Neural-network predictions for materials that may not exist (not first-principles results)

## Cmcm YSi(010) on Pnma TiSi(210)
ML-r2SCAN+rVV10 results
remark: this method failed a lab check
interface separation energy: 1.92 J/m²

## R-3c Cr2O3(0001) on P63/mmc MoTe2(0001)
ML-r2SCAN+rVV10 results
remark: this method failed a lab check
interface separation energy: 0.50 J/m²